## Zr3Ga (space group I-4, no. 82)
ML-DFT (r2SCAN) results
estimated band gap: 0.0 eV

## Cr6RhIr (space group Cm, no. 8)
ML-DFT (r2SCAN) results
formation energy: 0.0 eV/atom

## Be5Sb2Te4 (space group I4_1/amd, no. 141)
ML-DFT (r2SCAN) results
electronic permittivity by r2SCAN: 9

## 1L GeSe in contact with VSe2
ML-r2SCAN+rVV10 with HSE06 band edges results
remark: this method failed a lab check
electron barrier: 1.7 eV

## Ca4Al6O13 (space group I-43m, no. 217), Ti at the Al position
ML-DD-RSH-CAM results
remark: further charges may be stable
transition level above valence band (+1/0): 6.3 eV

## film of Co(0001) on SrF2(111)
ML-r2SCAN+rVV10 with HSE06 band edges results
electron barrier: 3.5 eV

## Al3Sc(111) on BeO(10−10) (wurtzite structure)
ML-r2SCAN+rVV10 results
remark: this method failed a lab check
work of separation: 0.6 J/m²

## NbVCo (space group Imma, no. 74)
ML-DFT (r2SCAN) results
estimated band gap: 0.0 eV

## amorphous As29Te60S11
an ML model of a learned potential results
density: 5.2 g/cm³

## LaPd3/ZnSe(110) contact
ML-DFT (r2SCAN) results
interface energy: -0.2 J/m²

## NaGe (space group P2_12_12_1, no. 19), C at the Ge position
ML-DD-RSH-CAM results
remark: further charges may be stable
transition level above valence band (+1/0): 0.2 eV

## Ba3SrBi4O8F4 (space group I4/mmm)
ML-DFT (r2SCAN) results
hole mass: 0.6 m_e

## AlGaAs2(100) [zincblende (110)] contacted by TmTl(110)
ML-r2SCAN+rVV10 with HSE06 band edges results
remark: this method failed a lab check; 4f levels left out
electron barrier: 0.8 eV

## monolayer WSe2 on Ca2N
ML-r2SCAN+rVV10 with HSE06 band edges results
remark: this method failed a lab check
electron barrier: 0.6 eV

## CuMg5O6 (space group C2/m, no. 12)
ML-DFT (r2SCAN) results
electron effective mass: 12 m_e

## Pd2B/ZnS(110) contact
ML-DFT (r2SCAN) results
interface energy: 1.0 J/m²